| Formula | Symmetry | System | Method | Remark | Result |
|---|---|---|---|---|---|
| Ge2O3 | R-3c | - | ML-r2SCAN+U | - | estimated band gap 3.05 eV |
| triclinic F2 O3 Te2 | No. 2 | oxygen self-interstitial (O$_\text{i}$) | ML-DD-RSH-CAM | further charges may be stable | transition level above valence band (0/-1) 3.14 eV |
| cubic ordered InAs$_{0.25}$P$_{0.75}$ | No. 215 | hydrogen interstitial (H$_\text{i}$) | ML-DD-RSH-CAM | further charges may be stable | transition level above valence band (+1/0) 1.14 eV |
| monoclinic B2 In1 O6 Sc1 | No. 11 | (100) facet | an ML model of the study of adsorption in HSE06 (starting from r2SCAN's structures) | - | adsorption energy of F by HSE06 2.09 eV |